Machine-learning estimates for known or invented materials (not simulated directly)

ML-DFT (r2SCAN) run on CaCu₃O₄ (calcium copper oxide) (Cmmm), neutral Vac_{Ca}, μ_Ca at the Ca-rich limit finished: formation energy = 7.29 eV